These notes report only estimates from a machine-learned model of what the named methods would give, not calculations or measurements. Some random noise has been added.

If ML-r²SCAN+rVV10 is used for TiN(001) on TaN-ended Ta2N(-12-11) with C at a dose of 9.8e14 cm^-2 trapped beneath the film (remark: this method has passed no lab check, and failed one on pairs that react), the resulting impurity-modified work of separation is about 0.4 J/m².
Question: For Ti at an interstitial site at the buried interface of ScNiSi (relaxed from COD 1523283)-covered Si(100) (remark: an idealized interface), what is the best-site segregation energy (interface minus semiconductor interior) in ML-r²SCAN? Answer: about -1.5 eV.
With ML-r²SCAN, the relaxed separation work for the Co(0001)/α-cristobalite-structured SiO2(101) junction incorporating a sheet density of 7.3e14 N atoms per cm² (remark: not checked against measurements) is 0.2 J/m².
Our ML-HSE estimate of the pair binding energy (neutral pair from neutral constituents, > 0 is attractive) for Se on S's site next to interstitial Ru in 2H-MoS2 (P63/mmc) is 0.3 eV.
The predicted binding energy (cost of moving the two defects far apart, all species neutral) for the 1NN complex of a vacant Mo site with Re at a site normally held by Mo in MoSe2 monolayer, using ML-HSE, is about 0.96 eV.
The predicted binding energy of the complex for neutral pair from neutral constituents (positive if bound) for Hf on Ge's site next to Nb on Ge's site in zinc-blende SiGe (F-43m, an ordered alloy), using ML-HSE, is about 1.2 eV.
Note on a substitutional N atom at the plane of contact between Sn and Si(100) (remark: an idealized interface): segregation energy (best interface site versus semiconductor bulk, negative values favour pile-up) with ML-r²SCAN is about -2.1 eV.
Note that the ML-HSE Eb (neutral pair from neutral constituents, positive = bound) for Zn on Zr's site next to interstitial S in monoclinic ZrO2 (P21/c) is 3.1 eV.
The ML-HSE data give the binding energy Eb (neutral defects, > 0 is attractive) for Cd on Si's site next to F on Si's site in diamond cubic Si (Fd-3m) as about 2.8 eV.
What does ML-HSE give for the interstitial trapping energy of a cluster of three In substituted next to a vacancy in diamond cubic Si (Fd-3m) with an extra N atom between lattice sites attached (remark: all defects neutral)? 3.14 eV.
Density functional theory with ML-HSE puts the trap binding energy (last interstitial only, all species neutral, positive if trapped) for an extra C atom between lattice sites trapped by a vacancy with one Zn on neighbouring lattice sites in diamond cubic Si (Fd-3m) at about 5.5 eV.
